Machine-learning estimates, not calculations

SiC, Ni(Si) diffusing via V(Si), q = +2, 3C / ML-estimated HSE06 / migration barrier 6.02 eV